Values estimated by a neural network for known or invented materials (not calculations).

With ML-r²SCAN+U, we obtain for FeO$_{3}$U [#221] an electron effective mass m* of 1.7 m_0.
Calculations on P12H14AgN3O3S [Pc] with ML-r²SCAN+rVV10 yield an electron effective mass m* of 2.5 m_0.
Calculations on Fe$_{2}$Hg$_{3}$O$_{9}$W [#164] with ML-r²SCAN yield an electron effective mass m* of 0.4 m_0.
Calculations on F$_{2}$FrHNdO$_{4}$V [#2] with ML-r²SCAN yield an electron effective mass m* of 8 m_0.
With ML-r²SCAN, we obtain for C$_{24}$H$_{36}$N$_{2}$O$_{6}$ [#2] an electron effective mass m* of 8 m_0.
With ML-r²SCAN+rVV10, we obtain for AlBiMg$_{7}$Te$_{7}$ [#127] an electron effective mass m* of 0.3 m_0.
With ML-r²SCAN+U, we obtain for TlGaUBr6 [P-1] an electron effective mass m* of 19 m_0.
Calculations on CoLaN$_{3}$ [#12] with ML-r²SCAN yield an electron effective mass m* of 2.7 m_0.
Calculations on Cs$_{2}$F$_{5}$HfKO [#107] with ML-r²SCAN yield an electron effective mass m* of 0.5 m_0.
Calculations on C$_{2}$H$_{8}$AsNO$_{3}$ [#4] with ML-r²SCAN+rVV10 yield an electron effective mass m* of 2.3 m_0.
With ML-r²SCAN, we obtain for LiSi3CAs3 [Cmc21] an electron effective mass m* of 0.4 m_0.
With ML-r²SCAN, we obtain for sodium orthotitanate [#63] an electron effective mass m* of 0.6 m_0.
With ML-r²SCAN+rVV10, we obtain for K2Li4BiSb [Pmm2] an electron effective mass m* of 0.22 m_0.
With ML-r²SCAN+U+rVV10, we obtain for Fe2IrICl7 [P21] an electron effective mass m* of 25 m_0.
Calculations on Cu(NO3)2 [I41/a] with ML-r²SCAN+U yield an electron effective mass m* of 17 m_0.
With ML-r²SCAN, we obtain for NO$_{5}$Ta$_{2}$Tm [#4] an electron effective mass m* of 1.8 m_0.
With ML-r²SCAN+rVV10, we obtain for Cs3K2InI3Br3 [C2/m] an electron effective mass m* of 0.9 m_0.
With ML-r²SCAN, we obtain for Ba$_{4}$O$_{12}$Se$_{6}$Sn [#12] an electron effective mass m* of 1.4 m_0.
Calculations on Rb2Na3ZrGePO9 [Cm] with ML-r²SCAN yield an electron effective mass m* of 0.5 m_0.
Calculations on K3CeSc2Te6 [C2/m] with ML-r²SCAN+rVV10 yield an electron effective mass m* of 1.4 m_0.
Calculations on AcCoNi2W2O12 [P-1] with ML-r²SCAN+U yield an electron effective mass m* of 5 m_0.
With ML-r²SCAN, we obtain for B$_{2}$BaH$_{4}$O$_{6}$ [#15] an electron effective mass m* of 0.5 m_0.
Calculations on BaTiWO6 [P312] with ML-r²SCAN yield an electron effective mass m* of 2.7 m_0.
Calculations on Ca6Sn2NI [Fm-3m] with ML-r²SCAN+rVV10 yield an electron effective mass m* of 0.15 m_0.
Calculations on Mg$_{2}$O$_{6}$TiZr [#4] with ML-r²SCAN yield an electron effective mass m* of 6 m_0.
With ML-r²SCAN+rVV10, we obtain for PSrTe$_{3}$ [#6] an electron effective mass m* of 0.5 m_0.
Calculations on KSe$_{2}$Tl [#166] with ML-r²SCAN+rVV10 yield an electron effective mass m* of 0.3 m_0.
With ML-r²SCAN+rVV10, we obtain for As$_{2}$ScSe$_{8}$Y [#14] an electron effective mass m* of 0.7 m_0.
With ML-r²SCAN, we obtain for Bi$_{4}$Mg$_{2}$O$_{13}$Sr$_{3}$ [#14] an electron effective mass m* of 0.7 m_0.
With ML-HSE06 with spin-orbit coupling where it matters, over all directions, we obtain for C$_{10}$H$_{13}$N$_{3}$O$_{6}$ [#1] an electron effective mass m* of 7 m_0.
Calculations on Zn2HgAs2O8 [P21/c] with ML-r²SCAN yield an electron effective mass m* of 0.4 m_0.
With ML-r²SCAN+U+rVV10, we obtain for K3LiFe8I24Cl6 [P21] an electron effective mass m* of 14 m_0.